Machine-learned estimates follow: all values approximate what the named method would give, and none is a calculation or measurement. Some random noise has been added.

Turning to the first-neighbour pair formed by Re at a site normally held by Al and the Be_Al substitutional defect in α-Al2O3, the ML-estimated HSE06 pair binding energy (energy of the isolated neutral defects minus that of the neutral pair) amounts to 2.4 eV.
Result for the Nb_Hf substitutional defect directly beside C at a site normally held by Hf in monoclinic HfO2, ML-estimated HSE06 level, pair binding energy (energy of the isolated neutral defects minus that of the neutral pair): 0.8 eV.
Note on the first-neighbour pair formed by a single O interstitial and an interstitial Co atom in polar orthorhombic HfO2: complex binding energy (sum of the two neutral formation energies minus that of the neutral pair) with ML-estimated HSE06 is 2.6 eV.
For a single Zn vacancy directly beside one Ti atom in place of a host Zn atom in ZnS (F-43m), the defect-pair binding energy (all species neutral, positive for attraction) at the ML-estimated HSE06 level of theory is about 4.4 eV.
This section concerns one Hf atom in an interstitial position and Ni at an interstitial site in adjacent positions in the polar orthorhombic HfO2 lattice, whose pair binding energy (energy of the isolated neutral defects minus that of the neutral pair) in ML-estimated HSE06 is 0.7 eV.
What does ML-estimated HSE06 give for the pairing energy (isolated neutral defects minus neutral pair, positive if bound) of the nearest-neighbour pair of a single Au atom replacing Be and N substituting for O in wurtzite BeO? 2.45 eV.
Within ML-estimated HSE06, the pair binding strength (energy by which the neutral pair lies below its separate neutral constituents) for a complex of a single S interstitial and Cr at an interstitial site at nearest-neighbour separation in β-Ga2O3 comes to about 3.2 eV.
The ML-estimated HSE06 number for the binding energy of a single Cl atom replacing O directly beside the B_Ce substitutional defect in CeO2 (Fm-3m) (remark: all defects neutral) is 2.8 eV.
The ML-estimated HSE06 value of the neutral binding energy (referenced to the two isolated neutral defects, positive if pairing is favoured) for a complex of the C interstitial and a single Li interstitial at nearest-neighbour separation in zinc-blende ZnTe is about 1.4 eV.
